Surrogate-model predictions for real and hypothetical materials

We ran ML-DFT (r2SCAN) on crystalline HfWC2 on amorphous ZrO2 (remark: a learned potential made the glass) and found that its unrelaxed work of separation is 2.20 J/m^2.
When Zn4CdHg7Se8S4 [P-1] is calculated with ML-HSE06 + SOC, the effective mass of electrons is 0.090 m_e.
We ran ML-DFT (r2SCAN) on the interface between Ca2In and CdTe(110) and found that its interfacial energy is -1.82 J/m^2.
When LiPdAl2 [Fm-3m] is calculated with ML-DFT (r2SCAN) (remark: without LO-TO splitting), the highest Γ-point phonon frequency is 432 cm-1.
When PrCd(100) on AlN(11-20) is calculated with ML-r2SCAN+rVV10 with HSE06 band edges (remark: this method failed a lab check; 4f levels left out), the electron Schottky barrier is 2.63 eV.
We ran ML-DFT (r2SCAN) on KFeGe3O8 [Cm] and found that its effective mass of electrons is 10.7 m_e.
When ZnPbMnS4 [I-4] is calculated with ML-hybrid DFT (HSE06), the estimated band gap is 0.87 eV.
When the (110) ZnAlCrS4 surface [P4122] is calculated with ML-DFT (r2SCAN), the surface energy is 0.76 J/m^2.
When P63/mmc BN(0001) on I222 Ag2BaSnSe4(001) is calculated with ML-r2SCAN+rVV10 with HSE06 band edges, the ΔEv (BN relative to Ag2BaSnSe4) is -1.85 eV.
We ran ML-DFT (r2SCAN) on Ti8C4O3 [C2/m] and found that its plasma energy ħω_p is 3.09 eV.
When amorphous In56Si30Pd14 oxide is calculated with ML-r2SCAN+rVV10 (remark: a learned potential made the glass), the elastic modulus is 90 GPa.
We ran ML-DFT (r2SCAN) on LaNb31C31H [C2/m] and found that its B0 is 288 GPa.